Estimates for ideal, clean interfaces

1. Y$_{2}$C(10$\bar{1}$4) deposited on SnO$_{2}$(110): ML-estimated r²SCAN+rVV10 (remark: this method failed a lab check: work of separation) work of separation (WoS) 3.02 J/m²
2. P63/mmc Ho(0001) on Fm-3m BaS(100): ML-estimated r²SCAN+rVV10 (remark: this method failed a lab check: work of separation) work of separation (WoS) 0.93 J/m²